A fitted model's guesses (not first-principles results)

When crystalline Pt₃Ir on top of amorphous HfO₂, interfacial oxygen 4.5 nm⁻² is calculated with ML-DFT (r2SCAN) (remark: a learned potential made the glass; this method failed a lab check), the effective work function (EWF) is 6.06 eV.
We ran ML-DFT (r2SCAN) on Ca₇LaZn₇In₁₅Au₂₈ (space group #166) and found that its formation energy from the elements is -0.49 eV/atom.